According to ML-DFT-r2SCAN, melt-quenched amorphous Ti0.52Si0.27Sr0.21O1.049N0.494 (remark: a learned potential made the glass) has a static relative permittivity ε_r of 18.